Surrogate-model predictions

4H-SiC, vacancy-assisted diffusion of substitutional indium on carbon sites, q=-1
functional: ML-predicted r²SCAN
migration barrier: 5.37 eV

β-Ga$_2$O$_3$, arsenic diffusing interstitially, q=+1
functional: ML-estimated HSE06
migration barrier: 0.59 eV

diamond-cubic Si, ruthenium diffusing interstitially, q=+1
functional: ML-r²SCAN
migration barrier: 0.97 eV

cuprite Cu$_2$O, sulfur diffusing interstitially, q=0
functional: ML-estimated r²SCAN
migration barrier: 0.48 eV

bulk 2H-MoS$_2$, tungsten diffusing interstitially, q=+2
functional: ML-predicted r²SCAN
migration barrier: 1.27 eV

ordered crystalline InGaZnO$_4$, iodine diffusing interstitially, q=+1
functional: ML-estimated HSE06
migration barrier: 0.7 eV

BeO (P63mc), Sb migration by the interstitial mechanism, wurtzite, charge +1
functional: ML-predicted r²SCAN
migration barrier: 1.68 eV

MgO (Fm-3m), P migration by the interstitial mechanism, rock-salt, charge +1
functional: ML-HSE06
migration barrier: 1.5 eV

rock-salt TiN, vacancy-assisted diffusion of substitutional ruthenium on nitrogen sites
functional: ML-predicted r²SCAN
migration barrier: 3.69 eV

corundum Al$_2$O$_3$, cobalt diffusing interstitially, q=0
functional: surrogate r²SCAN
migration barrier: 1.76 eV

ordered zinc-blende SiGe, vanadium diffusing interstitially, q=+1
functional: ML-HSE06
migration barrier: 1.26 eV

SnO (P4/nmm), Mo migration by the interstitial mechanism, tetragonal, charge +1
functional: ML-estimated r²SCAN
migration barrier: 0.9 eV